Neural-network predictions for materials that may not exist (not simulated directly):

Compound & Space group & Functional & Magnitude of the hydrostatic piezoelectric coefficient d$_h$ [pC/N] \\
\hline
Bi$_2$MgPdO$_6$ & No. 146 & ML-DFT-r2SCAN & 21.64 \\
ordered Hg$_{0.125}$Cd$_{0.875}$S & No. 216 & ML-r2SCAN+rVV10 and r2SCAN & 0.00 \\